Estimates, from a fitted model

# ML-estimated bandgap [eV]; ML-estimated thermal conductivity [W/(m K)]; ML-estimated average atomic volume [Å³ per atom]; ML-estimated highest optical mode frequency [cm⁻¹]
Zn3CeN3 1.5 4.85 12.9 620
SrMg0.4Cd1.6N2 1.2 4.11 15.8 490
tetragonal Er0.25Dy0.75VS4 (I4_1/amd, #141) 1.6 2.39 22 480
Sb2Se1.1O1.9 1.4 1.52 18.4 470
CdN2H6F2 5.2 2.14 10.0 2800
CsN0.75Cl0.25O3 4.6 0.81 18.7 1500
ZnIn2O6 3.2 5.8 11.7 770
Cu2NiO3 1.4 6.6 9.8 570
Sn0.33Ca0.67S 2.3 1.63 24 290
LaBiS0.95Te0.05SeO 0.49 1.14 24 450
CsAsS2 2.6 0.98 32 390
ZnOP0.012Nb0.008 3.3 20.3 12.1 580
Sn0.5Ge0.5O2 4.0 36.9 10.6 850
Eu0.99Sr0.01CdGeSe4 2.2 1.01 27 270
ZnBaSb2 0.32 1.32 30 170
MnTe0.9S0.1 1.7 1.65 26 250
Cs3Ta2BS11 2.3 0.75 27 800
Ba0.2Sr0.8S 4.0 3.99 28 230
TmNdSe3 1.6 1.13 26 220
hexagonal CdLiBr3 (P6_3/mmc, #194) 4.2 0.76 27 270
NiBa2TeO5 2.8 1.58 15.7 730
CoCrTm2O6 1.5 2.56 10.9 660
Rb3SbSe3.25S0.75 2.1 0.52 35 320
Na2Ti4Se9 0.38 0.95 23 310
cubic Sr3TeSb (Pm-3m, #221) 1.4 1.17 36 160
Zn2Tl5YN12O24 2.9 1.08 13.8 1400
Pnma Tm2MgS4 3.3 3.13 24 350
tetragonal CsTe2Cl5 (I4/mcm, #140) 2.6 0.63 32 300
Yb2Si1.95Ge0.05O7 4.2 4.77 12.5 1000
Mg0.7FeCu0.3O2 1.3 5.3 10.4 640
CsRb(PtSe4)2 1.4 1.12 29 260
ZnSrSeO 3.1 2.43 21 570